tetragonal MnSb₃Sr₂Zn₄ (P-4m2)
functional: ML-r2SCAN
predicted band gap: 0.00 eV

tetragonal In₂Mn₅Pd (I4/mmm)
functional: ML-r2SCAN
Drude plasma frequency: 3.37 eV

melt-quenched amorphous Al₀.₇₆Sc₀.₂₄O₀.₆N₀.₆
functional: ML-r2SCAN with HSE06's shift
remark: a learned potential made the glass; this method failed a lab check
predicted Tauc gap energy ET: 4.16 eV

orthorhombic Ge₂O₆Ru (Pnnm)
functional: ML-r2SCAN
high-frequency relative permittivity: 6.30

melt-quenched amorphous Nb₂O₅-BaO (molar ratio 48.1:51.9)
functional: ML-r2SCAN+rVV10
remark: a learned potential made the glass
formation energy E_f: -3.07 eV per atom

MgTa₂O₆ (100) covered by PtGe₂ (101)
functional: ML-r2SCAN+rVV10
remark: this method failed a lab check
work of separation (WoS): 0.62 J/m2

tetragonal Ba₅Cr₂I₂₅Ir₃ (P-4m2)
functional: ML-r2SCAN
me*: 3.5 m₀

trigonal Ba₃MnO₆Sb₂ (P-3m1)
functional: ML-r2SCAN
predicted band gap: 0.00 eV

trigonal Se₈SmW₆ (P3)
functional: ML-r2SCAN
remark: 4f levels left out
predicted band gap: 0.00 eV

rhombohedral DyNaSe₂ (R-3m)
functional: ML-r2SCAN
hole effective mass mh*: 0.77 m₀

delafossite-type CuAlO₂ (01−12)/NiAl (110) interface
functional: ML-r2SCAN+rVV10 with HSE06 band edges
n-type barrier height: 1.75 eV

Ca9LaMgZn5 (P63/mmc)
functional: ML-r2SCAN
G-modulus: 14.9 GPa

1T-TaS₂/monolayer HfSe₂ contact
functional: ML-r2SCAN+rVV10 with HSE06 band edges
remark: this method failed a lab check
n-type barrier height: 0.46 eV

Fe (110)/monolayer GaSe contact
functional: ML-r2SCAN+rVV10
Wad (unrelaxed): 1.07 J/m2

amorphous Si38S54Se8
functional: ML-r2SCAN with HSE06's shift
remark: a learned potential made the glass; this method failed a lab check
predicted Tauc gap energy ET: 3.08 eV

melt-quenched amorphous La₂O₃-HfO₂-PbO (molar ratio 53.8:38.5:7.7)
functional: ML-r2SCAN
remark: a learned potential made the glass
total dielectric constant (electronic + ionic): 25.0

monoclinic AuSr₃Zn₃ (C2/m)
functional: ML-r2SCAN
G-modulus: 12.3 GPa

film of Pd₂Ge on GaP (110)
functional: ML-r2SCAN
interface energy per unit area: 0.97 J/m2

film of RuO₂ on InGaP₂ (001)
functional: ML-r2SCAN
interface energy per unit area: -2.03 J/m2

rhombohedral AlNi₂O₆Sb (R3)
functional: ML-r2SCAN+U
remark: without LO-TO splitting
highest-frequency Γ mode without LO–TO splitting: 725 cm⁻¹

amorphous Si55Al33Sr12 oxynitride with 38% N
functional: ML-r2SCAN
remark: a learned potential made the glass
total dielectric constant (electronic + ionic): 8.2

triclinic GdO₆RbTi₂ (P-1)
functional: ML-r2SCAN
remark: without LO-TO splitting
highest-frequency Γ mode without LO–TO splitting: 834 cm⁻¹

Mg2AuTaO6 (P21/m), (012) surface
functional: ML-r2SCAN
IP: 6.92 eV

tetragonal As₁₀BiCr₆Y₅ (P-4)
functional: ML-r2SCAN+rVV10
predicted band gap: 0.00 eV